These calculated values have been blurred a little, so none is exact

approximate hybrid DFT (HSE06) run on zinc-blende gallium(III) arsenide, H_i-V_As associate (remark: v_As–H_i can rearrange into a lower defect; v_As can rearrange into a lower defect) finished: binding energy (positive if they attract) (v_As(-1) + H_i(+1) → v_As–H_i(0)) = 1.92 eV
approximate hybrid DFT (HSE06) run on beta-Si3N4 (P63/m), Ge on Si's site next to a vacancy of Si (remark: Ge_Si–v_Si can rearrange into a lower defect) finished: transition level above valence band (0/-1) = 1.72 eV
approximate hybrid DFT (HSE06) run on α-quartz silicon dioxide (P3_221, no. 154), B_Si-Al_Si associate finished: binding energy (positive if they attract) (Al_Si(-1) + B_Si(-1) → Al_Si–B_Si(-2)) = -1.08 eV
approximate hybrid DFT (HSE06) run on cubic scandium(III) oxide, V_O-Si_Sc associate finished: transition level above valence band (+3/+2) = 3.98 eV
approximate hybrid DFT (HSE06) run on wurtzite zinc(II) oxide, V_O-Mg_Zn associate finished: binding energy (positive if they attract) (Mg_Zn(0) + v_O(0) → Mg_Zn–v_O(0)) = -0.49 eV
approximate hybrid DFT (HSE06) run on monoclinic hafnium dioxide (P2_1/c, no. 14), Ta_Hf-Si_Hf associate finished: transition level above valence band (+1/0) = 4.2 eV
approximate hybrid DFT (HSE06) run on wurtzite aluminum nitride, V_Al-C_N associate (remark: C_N–v_Al(-4) may not be converged; C_N–v_Al can rearrange into a lower defect) finished: transition level below conduction band (-3/-4) = 0.65 eV
approximate hybrid DFT (HSE06) run on beta-gallia (C2/m, no. 12), V_Ga-Zn_Ga associate (remark: Zn_Ga–v_Ga(-3) may not be converged; Zn_Ga–v_Ga can rearrange into a lower defect) finished: transition level above valence band (0/-3) = 2.17 eV
approximate hybrid DFT (HSE06) run on monoclinic ordered Hf0.5Zr0.5O2 (Pc, no. 7), V_Zr-V_O associate, an ordered alloy (remark: the host may rearrange around v_O–v_Zr(+1); the host may rearrange around v_O–v_Zr(0)) finished: transition level below conduction band (+1/0) = 4.69 eV
approximate hybrid DFT (HSE06) run on zinc-blende Si0.5Ge0.5, V_Ge-B_Ge associate, an ordered alloy (remark: B_Ge–v_Ge(-1) can rearrange into a lower defect; v_Ge(0) can rearrange into a lower defect) finished: binding energy (positive if they attract) (B_Ge(-1) + v_Ge(0) → B_Ge–v_Ge(-1)) = 0.07 eV
approximate DFT (r2SCAN) run on orthorhombic disilicon dinitride oxide (Cmc2_1, no. 36), V_N-mediated S_N diffusion, orthorhombic, charge state +2 (remark: At the highest saddle the closed shell isn't the lowest electronic state) finished: migration barrier (along [0 0 1]) = 4.87 eV
approximate hybrid DFT (HSE06) run on diamond cubic Si (Fd-3m), Se on Si's site next to interstitial O finished: binding energy (positive if they attract) (Fermi level at the conduction band's bottom) = 0.27 eV